the SiSn (6.25% Sn)/GaAs heterojunction grown on Si<sub>0.5</sub>Ge<sub>0.5</sub>(001) was studied in ML-HSE06 with spin–orbit coupling, where its estimated band gap E<sub>g</sub> of Si<sub>0.9375</sub>Sn<sub>0.0625</sub> equals 0.89 eV. orthorhombic Li<sub>2</sub>CuO<sub>2</sub> (lithium cuprate) (Immm, No. 71) was studied in ML-r2SCAN+U, where its C33 equals 163 GPa. Within ML-r2SCAN+U shifted to the HSE06 gap, monoclinic F<sub>6</sub>HgMo (C2, No. 5) is found to have an estimated absorption threshold measured from the band-gap energy of 0.846 eV. Within ML-r2SCAN+rVV10, monoclinic O<sub>8</sub>PbS<sub>2</sub> (C2/m, No. 12) is found to have a max. phononic bandgap width of 260 cm⁻¹. Within ML-r²SCAN, NaBaTiVO6 (P4/nmm) is found to have a volume magnetization μ<sub>0M</sub> of 0.002 T. Within ML-r²SCAN, monoclinic Al<sub>2</sub>O<sub>8</sub>Ru<sub>2</sub>Sr (C2/c, No. 15) is found to have a C33 of 219 GPa. Within ML-r2SCAN+rVV10, the TiAl(101)–zircon-structured YPO<sub>4</sub>(100) interface (remark: this method failed a lab check) is found to have an adhesion energy W<sub>ad</sub> (capped at twice the metal's surface energy) of 0.96 J/m2. the F-43m InSb(110)/Fm-3m KBr(110) interface was studied in ML-r2SCAN+rVV10 with HSE06 band edges, where its conduction band offset (InSb relative to KBr) equals -2.36 eV.